Machine-learning estimates for possibly hypothetical materials:

tetragonal Y3Ru2Hg (P4/mmm) / ML-r2SCAN+rVV10 / estimated energy band gap: 0.00 eV
Mg7Ge2O8(OH)6 (P63) / ML-r2SCAN / mh: 10.0 m₀
junction between KNb0.75Sb0.25O3 and LaAl0.25Sc0.75O3 on a (001) NaNbO3 substrate / an ML model of a dielectric-dependent hybrid with spin–orbit coupling (remark: this method failed a lab check) / Ec(LaAl0.25Sc0.75O3) - Ec(KNb0.75Sb0.25O3): 3.38 eV
monoclinic Ca2NiUO6 (P21/c), (10-1) surface plane, from the bulk band edges / ML-HSE06 / IP: 6.64 eV
monolayer PbI2 on graphite / ML-r2SCAN+rVV10 / work of separation without relaxation: 0.21 J/m²
trigonal CaVSbO6 (P-31c) / ML-HSE06 / estimated energy band gap: 3.18 eV
Cd(10-10)/monolayer α-In2Se3 (octahedral In down) junction / ML-r2SCAN+rVV10 with HSE06 band edges (remark: this method failed a lab check) / n-type Schottky barrier height: -0.53 eV
CaAu5 on ZnTe(001) / ML-r2SCAN / areal energy density of the interface: -0.09 J/m²
tetragonal Zn3CdIn8Ge4P16 (I-4), (105) surface plane / an ML model of the study of adsorption in HSE06+D4 (starting from r2SCAN+rVV10's structures) / E_ads(H) from HSE06+D4: -0.40 eV
tetragonal Ir3Si(001) on tetragonal BaO2(001) / ML-r2SCAN+rVV10 (remark: this method failed a lab check) / work of separation W_sep: 2.11 J/m²
cubic Ga4(SO4)Te (P213), point defect V(Ga)^0, in the gallium-rich limit / ML-r2SCAN / E_f: 4.77 eV
CaMg4In4 (P42/nmc) / ML-r2SCAN / modulus of rigidity (G): 16.8 GPa
monoclinic YCoC2 (Cc), point defect V(C)^0, in the carbon-rich limit / ML-r2SCAN / E_f: 1.67 eV
monoclinic GeV2S4 (C2/m) / ML-HSE06 / estimated energy band gap: 0.60 eV
CdZn2S3 (Cc), Pt on Cd's site / ML-HSE06 (remark: further charges may be stable) / trap level Et − Ev (+/0): 0.62 eV
A15 Nb, Te at infinite dilution / ML-r2SCAN / enthalpy of solution from the pure element: -0.91 eV
tetragonal Ca5AuAl2 (I4/mcm) / ML-r2SCAN / plasma energy: 2.47 eV
Fm-3m Ag(100) on I222 Ag2BaSnSe4(100) / ML-r2SCAN+rVV10 with HSE06 band edges (remark: this method failed a lab check) / n-type Schottky barrier height: 0.73 eV
P63/m Ti3Se4(10-10) on Pn-3m Cu2O(110) / ML-r2SCAN+rVV10 (remark: this method failed a lab check) / work of separation W_sep: 2.00 J/m²
Nb3Au2 on ZnS(001) / ML-r2SCAN with HSE06 band edges (remark: this method failed a lab check) / n-type Schottky barrier height: 1.20 eV
orthorhombic KZnSiO2(BO3) (P212121), (001) surface plane / ML-r2SCAN / IP: 5.47 eV
monoclinic Ti6PdBa3 (P21/m), point defect V(Pd)^0, in the palladium-rich limit / ML-r2SCAN / E_f: 2.52 eV
orthorhombic Ta5Nb4 (Fmmm), point defect V(Ta)^0, in the tantalum-rich limit / ML-r2SCAN / E_f: 2.89 eV
orthorhombic Zn2SnSiN4 (Pmn21), point defect O(Si) / an ML model of the study of a defect (r2SCAN, against HSE06's band edges, with one trapped carrier's self-interaction removed) (remark: further charges may be stable) / defect formation energy at mid-gap under the most favorable growth conditions: 6.78 eV
Ta0.7Zr0.3O2.35/4H-SiC / ML-r2SCAN with hybrid band edges (remark: a learned potential made the glass; this method failed a lab check) / ΔEc (Ta0.7Zr0.3O2.35 minus 4H-SiC): 0.34 eV
orthorhombic Rb2CoAuS4 (Fddd) / ML-r2SCAN+rVV10 / electron band mass: 4.5 m₀
triclinic C18H18O2 (P-1) / ML-r2SCAN / modulus of rigidity (G): 5.2 GPa
triclinic CaK4As2O8 (P-1) / ML-r2SCAN+rVV10 / formation energy per atom: -2.13 eV per atom
HfN(100)/monolayer ZrSe3 junction / ML-r2SCAN+rVV10 with HSE06 band edges (remark: this method failed a lab check) / n-type Schottky barrier height: 0.27 eV
monoclinic Na4MgCu3AgHg3Te8 (C2/m) / ML-r2SCAN+rVV10 / estimated energy band gap: 0.30 eV
Ca23PdHf4O32 (Cmmm) / ML-HSE06 / high-frequency relative permittivity: 3.33
orthorhombic Al2Se3 (Cmc21), (110) surface plane / ML-r2SCAN / IP: 6.41 eV